A fitted model's guesses for known or invented materials:

At the ML-RPBE level, the (112) surface of Ni4Co2Ge2C in P4/mmm shows an adsorption energy of atomic nitrogen at the GGA-RPBE level of -0.2 eV.

At the ML-RPBE level, the (201) surface of PdSi in P213 shows a RPBE E<sub>ad</sub>(CH<sub>3</sub>) of 0.3 eV.

At the ML-RPBE level, the (111) surface of Li12O4ICl3 in Im-3m shows a RPBE E<sub>ad</sub>(OH) of 0.6 eV.

At the ML model of the study of adsorption in HSE06 (starting from r²SCAN's structures) level, AsCo<sub>2</sub>Hf<sub>4</sub>(100) in Fd-3m, #227 shows a F adsorption energy (HSE06) of -2.8 eV.

At the ML-DFT (r2SCAN) level, a (100) slab of BaSi<sub>2</sub>O<sub>5</sub> (barium disilicate) in Cmce, #64 shows a r²SCAN adsorption energy of O of 3.1 eV.

At the ML-RPBE level, the (311) surface of Fe3Ni24Ge5 in Pm-3m shows an adsorption energy of atomic hydrogen at the GGA-RPBE level of -0.6 eV.

At the ML-RPBE level, AuGaNi<sub>2</sub>(101) in P4/mmm, #123 shows an adsorption energy of atomic hydrogen at the GGA-RPBE level of -0.4 eV.

At the ML-RPBE level, C<sub>4</sub>Ti<sub>2</sub>V<sub>3</sub>(31-2) in C2/m, #12 shows an adsorption energy of atomic nitrogen at the GGA-RPBE level of -1.9 eV.

According to an ML model of the study of adsorption in HSE06 (starting from r²SCAN's structures), the (110) surface of Hf6P16Si7 in Fm-3m has a S adsorption energy (HSE06) of -1.8 eV.

At the ML-RPBE level, Ca<sub>3</sub>Pb<sub>3</sub>Y<sub>2</sub>(11-20) in P6<sub>3</sub>/mcm, #193 shows an adsorption energy of atomic hydrogen at the GGA-RPBE level of -0.7 eV.

At the ML-RPBE level, the (11-1) surface of Ca2NiN3 in Cm shows a RPBE E<sub>ad</sub>(OH) of -0.9 eV.

At the ML model of the study of adsorption in HSE06+D4 (starting from r²SCAN's structures) level, CoMn<sub>3</sub>N<sub>4</sub>(001) in Cmmm, #65 shows a CO adsorption energy (HSE06+D4) of -0.9 eV.